Machine-learning estimates for possibly hypothetical materials.

- Ba3Zr6Al3Sn2Au3 (space group Pc, #7): ML-r2SCAN+rVV10 predicted band gap 0.00 eV
- HgGe6I8Br5 (space group C2/m, #12): ML-r2SCAN+rVV10 electron effective mass 0.69 m₀
- Hf4Ge2InP (space group P-6m2, #187): ML-r²SCAN plasma energy 3.23 eV
- SnO2(110)–Os(0001) interface: ML-r2SCAN+rVV10 with HSE06 band edges electron injection barrier 0.09 eV
- Ba3TiSiP14 (space group F222, #22), Ti antisite on the Ba site: ML-r2SCAN with HSE06 band edges (remark: further charges may be stable) (1+/0) charge transition level above the VBM 0.79 eV
- InxGa1−xSb (x = 0.5625)/InxAl1−xSb (x = 0.625) heterojunction, pseudomorphic on InP(001): ML-HSE06+SOC (remark: this method failed a lab check) ΔEv (In0.5625Ga0.4375Sb relative to In0.625Al0.375Sb) 0.17 eV
- melt-quenched amorphous germanium-arsenic-tellurium-selenium (31 at.% Ge, 17 at.% As, 20 at.% Te and 32 at.% Se): ML-r²SCAN (remark: a learned potential made the glass) ε(0) 15.3
- Cd(0001) on IrO2(110) (rutile structure): ML-r2SCAN+rVV10 (remark: this method failed a lab check) ideal work of separation 1.95 J m-2
- melt-quenched amorphous Hf32.2Y2.8O57.9N7.2: ML-r2SCAN+rVV10 (remark: a learned potential made the glass) formation energy -3.51 eV/atom
- P-3m1 Ba3MgNb2O9(01-11) on I4/mmm La2BiO2(103): ML-r2SCAN+rVV10 (remark: this method failed a lab check) ideal work of separation 1.53 J m-2
- GaAs1−xPx (x = 0.25)/AlxGa1−xAs (x = 0.6875) heterojunction, pseudomorphic on AlAs0.3125P0.6875(001): ML-HSE06+SOC (remark: this method failed a lab check) ΔEv (GaAs0.75P0.25 relative to Al0.6875Ga0.3125As) 0.26 eV
- melt-quenched amorphous SiC0.676N1.027 (mass density 3.017 g cm⁻³): ML-r²SCAN (remark: a learned potential made the glass) ε(0) 10.1